These calculated values have been blurred a little, so none is exact.

Property: valence band step from the top layer to the bottom layer; system: the MoS2/WSe2 vdW heterojunction (remark: this method failed a lab check: barrier for holes); approximate r²SCAN+rVV10 with HSE06 band edges value: 0.8 eV.
For BiOCl on PbO (remark: this method failed a lab check: barrier for holes), we find the approximate r²SCAN+rVV10 with HSE06 band edges valence band step from the top layer to the bottom layer to be about 2.57 eV.
The approximate r²SCAN+rVV10 with HSE06 band edges value of the valence band step from the top layer to the bottom layer for the WTe2/WSeTe vdW heterojunction (remark: this method failed a lab check: barrier for holes) is 0.0 eV.
Note on Mo0.25W0.75Te2 on Bi2Se3 (remark: unreliable, as it has next to no gap; this method failed a lab check: barrier for holes): valence band step from the top layer to the bottom layer with approximate r²SCAN+rVV10 with HSE06 band edges is about -1.4 eV.
With the approximate r²SCAN+rVV10 with HSE06 band edges functional, the valence band step from the top layer to the bottom layer for the CdBr2/PbI2 vdW heterojunction (remark: this method failed a lab check: barrier for holes) works out to 1.35 eV.
In approximate r²SCAN+rVV10 with HSE06 band edges, the valence band step from the top layer to the bottom layer associated with Mo0.5W0.5S2 on HfSeS (remark: this method failed a lab check: barrier for holes) is about -0.18 eV.
Within approximate r²SCAN+rVV10 with HSE06 band edges, the valence band step from the top layer to the bottom layer for the SnSe2/BiTeCl vdW heterojunction (remark: this method failed a lab check: barrier for holes) comes to about -0.30 eV.
The approximate r²SCAN+rVV10 with HSE06 band edges value of the valence band step from the top layer to the bottom layer for the BiOCl/MoTe2 vdW heterojunction (remark: this method failed a lab check: barrier for holes) is 2.59 eV.
Note that the approximate r²SCAN+rVV10 with HSE06 band edges valence band step from the top layer to the bottom layer for the MoSeTe/HfS2 vdW heterojunction (remark: unreliable, as it has next to no gap; this method failed a lab check: barrier for holes) is about -1.3 eV.
Within the approximate r²SCAN+rVV10 with HSE06 band edges approximation, the valence band step from the top layer to the bottom layer for the HfSSe/WS2 vdW heterojunction (remark: this method failed a lab check: barrier for holes) takes the value 0.45 eV.
For the valence band step from the top layer to the bottom layer of MgAl2Se4 on GeS (remark: this method failed a lab check: barrier for holes), approximate r²SCAN+rVV10 with HSE06 band edges yields -0.2 eV.
As for the PdSe2/WSeS vdW heterojunction (remark: this method failed a lab check: barrier for holes), the valence band step from the top layer to the bottom layer with approximate r²SCAN+rVV10 with HSE06 band edges comes out at about 0.09 eV.
For reference, the approximate r²SCAN+rVV10 with HSE06 band edges valence band step from the top layer to the bottom layer for ZnPS3 on arsenene (remark: this method failed a lab check: barrier for holes) is 1.40 eV.
